Surrogate-model predictions for known or invented materials (not simulated directly).

We ran ML-r²SCAN+rVV10 on MnInAlO4 (I-4) and found that its electron effective mass m* is 0.4 m0.
When titanium replacing germanium in Ge2Pd3Se8 (Pbam) (at the allowed chemical potentials that minimize its formation energy) is calculated with ML-r²SCAN with HSE06 band edges (remark: further charges may be stable), the defect formation energy with EF halfway between the VBM and CBM is 0.4 eV.
We ran ML-r²SCAN with HSE06 band edges on antisite sulfur on the germanium sublattice in GeS2 (P3_121) (remark: further charges may be stable) and found that its transition level ε(1+/0) measured from the VBM is 1.1 eV.
We ran an ML model of a learned potential on amorphous SiO2-Ta2O5-SrO (molar ratio 64.5:29:6.5) and found that its mass density is 4.5 g cm⁻³.
When magnesium aluminate (100) (Fd-3m) on zinc aluminum telluride (100) (I-4) is calculated with ML-r²SCAN+rVV10 (remark: this method failed a lab check), the ideal work of separation (W_sep) is 1.2 J m-2.
We ran ML-DFT (r2SCAN) on AgIn on amorphous HfO2 (remark: a learned potential made the glass) and found that its unrelaxed interfacial separation energy per unit area is 0.5 J m-2.
We ran ML-r²SCAN+rVV10 on tin (100) (I4_1/amd) on magnesium (0001) (P6_3/mmc) (remark: this method failed a lab check) and found that its ideal work of separation (W_sep) is 1.2 J m-2.
When NiSbSe (P213) is calculated with ML-DFT (r2SCAN), the electron-phonon resistivity at 300 K is 30 micro-ohm cm.